Properties predicted by machine learning for possibly hypothetical materials (not simulated directly).

ML-DFT-r2SCAN predicts that dysprosium arsenate [Pnma] (absolute temperature 300 K) has a lattice thermal conductivity without isotope scattering of 5.3 W/m-K. ML-DFT-HSE06 gives HgKPO4(010) [Cmcm] (from the bulk band edges) an E_vac − E_VBM of 7.08 eV. ML-DFT-r2SCAN gives Ge3SbTeAs3S14 [Pc] an ε_s of 11.3. ML-DFT-r2SCAN gives FeAl7Nb8O32(010) [P-1] a r²SCAN adsorption energy of N of 2.64 eV.